## ScPd6Ga4 [P-6m2]
ML-r2SCAN results
G: 39.9 GPa

## Bi3LaS8 [Cm, monoclinic], Bi-site vacancy (VBi)
ML-r²SCAN+rVV10 with HSE06 band edges results
remark: further charges may be stable
ε(0/1−) − Ev: 0.52 eV

## K4Ti2Bi2Pt2O15 [Cmcm]
ML-HSE06 results
predicted bandgap: 1.47 eV

## calcium magnesium silicide [F-43m, cubic]
ML-r2SCAN results
me*: 0.39 mₑ

## amorphous Ge27As6S20Te47
ML-r²SCAN+D3 results
remark: a learned potential made the glass
predicted band gap excluding tail states: 1.13 eV

## amorphous silicon yttrium oxynitride (Y/(Si+Y) = 0.1, N/(N+O) = 0.09)
ML-HSE06 results
remark: a learned potential made the glass
predicted band gap Eg including band-tail states: 5.13 eV

## KTaO3/BaSnO3 heterojunction (substrate: SrTiO3(001))
an ML model of a dielectric-dependent hybrid+SOC results
remark: this method failed a lab check
barrier height for electrons going from KTaO3 to BaSnO3: -0.29 eV

## RhV9 [C2/m, monoclinic]
ML-r2SCAN results
K0: 195 GPa

## octalithium plumbate [R-3, rhombohedral], Bi incorporated on the Pb sublattice (BiPb)
ML-HSE06 results
remark: further charges may be stable
ε(1+/0) − Ev: 1.82 eV

## NiSi2(111) contact to ML PtTe2
ML-r²SCAN+rVV10 with HSE06 band edges results
remark: this method failed a lab check
Ec − EF at the interface: 0.81 eV

## PtCdO3 [Pnma, orthorhombic]
ML-HSE06 results
predicted bandgap: 2.19 eV

## Al2Ca3Ge3O12 garnet, T = 300 K
ML-r2SCAN results
κL (isotopically pure): 9.4 W/m-K